Surrogate-model predictions

| crystal | functional | remark | work of separation [J/m2] |
|---|---|---|---|
| trirutile Bi<sub>2</sub>MgO<sub>6</sub>(110) on rhombohedral AlF<sub>3</sub>(10-14) | surrogate r²SCAN+rVV10 | - | 1.3 |
| Fm-3m ScS(100) on C2/c GdNbO4(010) | surrogate r²SCAN+rVV10 | this method failed a lab check: work of separation | 1.7 |
| P-3m1 Ta2C(0001) on P63/mmc Zr(0001) | surrogate r²SCAN+rVV10 | - | 4.8 |
| cubic CsAu(110) on trigonal MgI<sub>2</sub>(0001) | surrogate r²SCAN+rVV10 | - | 0.2 |
| P63/mmc Sc2O2S(0001) on Fm-3m Xe(100) | surrogate r²SCAN+rVV10 | - | 0.2 |
| Fm-3m KF(100) on Pnma Ca2Ge(001) | surrogate r²SCAN+rVV10 | - | 0.4 |
| monoclinic CoGe(100) on cubic TiC(100) | surrogate r²SCAN+rVV10 | - | 2.5 |
| Ta(110) coating on Sn-terminated SrSnO<sub>3</sub>(010) | surrogate r²SCAN+rVV10 | this method failed a lab check: a work of adhesion's change between two substrates | 3.9 |
| B2 PrMg(110) on fluorite-type PtIn<sub>2</sub>(110) | surrogate r²SCAN+rVV10 | - | 2.1 |
| monoclinic Pt<sub>3</sub>Si(11-1) on L12 CuAu<sub>3</sub>(110) | surrogate r²SCAN+rVV10 | - | 2.9 |
| Cmcm CrB(111) on R-3m Ba2NF(01-12) | surrogate r²SCAN+rVV10 | this method failed a lab check: work of separation | 0.9 |
| δ-Ni<sub>2</sub>Si(100) on antifluorite Rh<sub>2</sub>P(100) | surrogate r²SCAN+rVV10 | - | 4.7 |